All values below are estimates from a machine-learned model of what the named method would give, not calculations or measurements. Some random noise has been added.

The defect-pair binding energy (all species neutral, positive for attraction) obtained with ML-estimated HSE06 for the nearest-neighbour configuration of Be on the Te sublattice and one Co atom adsorbed on the sheet in monolayer MoTe2 is 1.3 eV.
When a single C atom replacing Te adjacent to a single F atom replacing Te in zinc-blende ZnTe is treated with ML-estimated HSE06, the complex binding energy (sum of the two neutral formation energies minus that of the neutral pair) is about 2.1 eV.
The predicted pair dissociation energy (energy needed to split the neutral pair into isolated neutral defects) for an extra C atom between lattice sites with a single Re atom replacing W as its nearest neighbour in WSe2 (P63/mmc), using ML-estimated HSE06, is 0.8 eV.
For the pair binding energy (neutral charge states, negative if unbound) for the 1NN complex of an extra H atom between lattice sites with Cd occupying one Si site in SiO2, the ML-estimated HSE06 value is 6.62 eV.
Going by ML-estimated HSE06, the pairing energy (isolated neutral defects minus neutral pair, positive if bound) for the nearest-neighbour configuration of one W atom adsorbed on the sheet and substitutional As on the W site in monolayer WS2 should be 3.0 eV.
For ZrO2 (P21/c) with substitutional Mg on the Zr site sitting right next to F substituting for O, we find the ML-estimated HSE06 pair binding energy (energy of the isolated neutral defects minus that of the neutral pair) to be 5.12 eV.
For an extra Na atom between lattice sites and Zn at an interstitial site on neighbouring sites in rutile TiO2, ML-estimated HSE06 gives the pair dissociation energy (energy needed to split the neutral pair into isolated neutral defects) as 0.4 eV.
Method: ML-estimated HSE06; property: neutral binding energy (referenced to the two isolated neutral defects, positive if pairing is favoured); structure: a complex of As at a site normally held by Mg and a vacancy on the Mg sublattice at nearest-neighbour separation in rock-salt MgO; value: 5.22 eV.
